1. a-Si–Se (22 at.% Si and 78 at.% Se): ML-r²SCAN+D3 (remark: a learned potential made the glass) formation energy -0.23 eV/atom
2. tetragonal Nb5AgSn4 (space group P4/mmm): ML-DFT (r2SCAN) formation energy -0.07 eV per atom
3. Sc2H (space group C222): ML-DFT (r2SCAN) plasma frequency 2.18 eV
4. Sr2Hf3O8 (space group C2/m): ML-DFT (r2SCAN) hole mass 3.3 m_e
5. triclinic BaGa2SiSe6 (space group P1): ML-hybrid DFT (HSE06) estimated band gap 3.10 eV
6. orthorhombic Sr3SnO (space group Pnma), N-on-O substitution: ML-hybrid DFT (HSE06) (remark: further charges may be stable) transition level above valence band (0/-1) 0.00 eV
7. orthorhombic AlSi3 (space group Imma): ML-DFT (r2SCAN) bulk modulus 86 GPa
8. tetragonal Na2ZnSiSe4 (space group I-4): ML-hybrid DFT (HSE06) estimated band gap 3.35 eV
9. a-SiScLaAlON (24.5 at.% Si, 8.9 at.% Sc, 3.1 at.% La, 2.3 at.% Al, 42.2 at.% O and 18.9 at.% N): an ML model of a learned potential density 3.27 g/cm³
10. triclinic CsUO3Br (space group P-1), U-on-Br antisite defect, in the growth that favours it most: ML-r²SCAN with HSE06 band edges (remark: further charges may be stable) formation energy with Fermi level in mid gap 2.15 eV
11. amorphous La49Sr21Zr20Ti10 oxide: ML-r²SCAN+rVV10 (remark: a learned potential made the glass) Young's modulus 82 GPa
12. junction between In0.125Ga0.875As0.4375P0.5625 and Zn0.3125Mg0.6875S0.625Se0.375, coherently strained to (001)-oriented ZnSe: ML-HSE06 with spin–orbit coupling (remark: this method failed a lab check) hole barrier from the first layer into the second 1.65 eV
13. tetragonal Cd3Ge4As2Se12 (space group I-4): ML-r²SCAN+rVV10 formation energy -0.30 eV per atom
14. diamond(111)–Pt3Si interface: ML-r²SCAN with HSE06 band edges (remark: this method failed a lab check) electron barrier 4.43 eV
15. rhombohedral NaSrBr3 (space group R-3): ML-DFT (r2SCAN) electronic permittivity by r2SCAN 2.73
16. amorphous B80Al12Hf8 oxynitride with 14% N: ML-r²SCAN+rVV10 (remark: a learned potential made the glass) density 2.72 g/cm³